# A fitted model's guesses for known or invented materials

Within ML-r2SCAN+rVV10 with HSE06 band edges, Cl replacing Sr (Cl_Sr) in Sr2OsH6 (space group Fm-3m) (in the growth that favours it most) (remark: further charges may be stable) is found to have a defect formation energy ΔH_D,q (q = -1, E_F = E_V) of 5.52 eV.

Within ML-r2SCAN with HSE06 band edges, Al replacing Zn (Al_Zn) in zinc germanium phosphide (space group I-42d) (in the growth that favours it most) (remark: further charges may be stable) is found to have a defect formation energy ΔH_D,q (q = -1, E_F = E_V) of 3.37 eV.

Within ML-r2SCAN with HSE06 band edges, N on O's site in Cd3(AsO4)2 (space group P21/c) (in the growth that favours it most) (remark: further charges may be stable) is found to have a defect formation energy ΔH_D,q (q = -1, E_F = E_V) of 5.68 eV.

An interstitial H atom (H_i) in cesium hexachloroplatinate (space group Fm-3m) (in the growth that favours it most) was studied in ML-r2SCAN+rVV10 with HSE06 band edges (remark: further charges may be stable), where its defect formation energy ΔH_D,q (q = -1, E_F = E_V) equals 4.06 eV.

Within ML-r2SCAN with HSE06 band edges, an interstitial H atom (H_i) in CaSi(BO3)2 (space group R-3) (in the growth that favours it most) (remark: further charges may be stable) is found to have a defect formation energy ΔH_D,q (q = -1, E_F = E_V) of 7.04 eV.

Within ML-r2SCAN with HSE06 band edges, Sr vacancy in SrAg2GeS4 (space group Ama2) (in the growth that favours it most) (remark: further charges may be stable) is found to have a defect formation energy ΔH_D,q (q = -1, E_F = E_V) of 1.61 eV.

Within ML-r2SCAN with HSE06 band edges, interstitial Te in MgZn3Te4 (space group P-43m) (in the growth that favours it most) (remark: further charges may be stable) is found to have a defect formation energy ΔH_D,q (q = -1, E_F = E_V) of 4.66 eV.

Pb on Tl's site in Li2TlGaTe4 (space group I-4) (in the growth that favours it most) was studied in ML-r2SCAN+rVV10 with HSE06 band edges (remark: further charges may be stable), where its defect formation energy ΔH_D,q (q = -1, E_F = E_V) equals 1.81 eV.